Values estimated by a neural network (not first-principles results):

* ZnTe/MgS on GaAs(001): ML-HSE06 with spin–orbit coupling estimated second layer's gap 4.62 eV
* junction between In0.3125Al0.4375Ga0.25N and AlN, pseudomorphic on AlN(0001): ML-HSE06 with spin–orbit coupling estimated second layer's gap 5.49 eV
* junction between Si0.03125Ge0.96875 and GaAs, pseudomorphic on InP(110): ML-HSE06 with spin–orbit coupling estimated second layer's gap 0.550 eV
* junction between GaAs0.0625Sb0.9375 and Al0.6875Ga0.3125As0.5625P0.4375, pseudomorphic on GaAs(110): ML-HSE06 with spin–orbit coupling estimated second layer's gap 1.99 eV
* junction between AlP and In0.125Ga0.875P, pseudomorphic on GaAs(001): ML-HSE06 with spin–orbit coupling estimated second layer's gap 1.73 eV
* junction between Si0.34375Ge0.65625 and In0.6875Al0.1875Ga0.125P, pseudomorphic on Si0.75Ge0.25(001): ML-HSE06 with spin–orbit coupling estimated second layer's gap 1.63 eV
* junction between Si0.8125Ge0.1875 and GaAs0.125P0.875, pseudomorphic on GaAs(110): ML-HSE06 with spin–orbit coupling estimated second layer's gap 1.64 eV
* junction between GaAs0.5Sb0.5 and Al0.625Ga0.375P0.5Sb0.5, pseudomorphic on In0.875Al0.125As(001): ML-HSE06 with spin–orbit coupling estimated second layer's gap 1.08 eV